Machine-learning estimates, not calculations

Formula  Theory  Work of separation [J/m²]
cubic Nb3Ge(100)/hexagonal TaB2(0001) junction  ML-r2SCAN+rVV10  4.77